Estimates, from a fitted model

For each compound: ML-estimated fundamental gap [electron volts]; ML-estimated θ_D [kelvins]; ML-estimated highest phonon frequency [cm-1]
K3MnSbS4 = 2.1 205 375
LiGa2AgPdS6 = 1.9 258 450
K2SrO2 = 4.2 336 316
HfSnSe3 = 1.0 181 221
FeCoO3 = 1.5 579 646
ordered InS1.5Te0.5Tl = 1.9 155 309
Ba0.89Cd0.11Se = 3.0 198 156
P21/c Rb2Y2Bi2O7 = 3.1 258 623
Eu2Sc5IO9 = 2.3 438 638
YCu0.99Tl0.01Te2 = 0.8 206 181
Zn0.05Cd0.95Se = 1.8 186 202
Nd0.75La3.25N2Te2S = 1.3 222 492
K2Sm2Sn3O10 = 4.0 484 741
TaTlS2.76Se0.24 = 0.8 183 399
Ba3SiBr2 = 0.9 171 208
K2Ba3Sr10SnS16 = 3.2 268 289
Ti0.75Hf0.25O2 = 3.3 567 830
Cs0.75Rb0.25Tl0.9Cl3 = 2.6 130 290
Ga5As3Se2S = 1.8 280 346
AgBiClO = 1.9 148 484
KBi3Se5 = 0.48 161 163
MgNd2Se4 = 2.2 223 246
SnPbSe2 = 0.23 184 67.0
EuPd3O4 = 0.39 352 592
In0.0136Fe0.1564ZrSe2 = 0.49 231 259
Hg0.5Mn0.5Ga2S4 = 2.8 263 404
ReBr3 = 1.8 116 290
Na6Pt2O7 = 2.0 363 583
MoSe0.73Te1.27 = 1.2 221 327
Sr7H12Cl2 = 4.1 356 1184
Ba0.65Sr0.35Si2 = 1.2 327 450
Ba5(Al2Se5)2 = 3.0 186 401